Estimates, from a fitted model

Columns: ML-estimated transverse sound velocity [km/s]; ML-estimated formation enthalpy per atom [eV/atom]
Ba₀.₉₂Ni₄Sb₉Sn₃ | 2.39 -0.32
C1 Ga1 O2 | 3.29 -1.47
C2 Co3 Ni1 | 3.40 0.07
H2 Mg1 Se2 | 1.85 -0.62
Er6 Se19 Y4 | 2.27 -1.79
CoGe(BO3)2 | 4.42 -2.18
As1 S1 Zn1 | 2.59 -0.55
Co1 O7 Y4 | 3.48 -3.43
Br2 Nd1 | 1.51 -2.00
BaCo₂As₀.₀₆P₁.₉₄ | 3.03 -0.86
Nb2C (Pbcn) | 3.79 -0.59
Ca₀.₈₃K₀.₁₇Os₂As₂ | 2.19 -0.38
Fe3 Se1 | 2.18 -0.09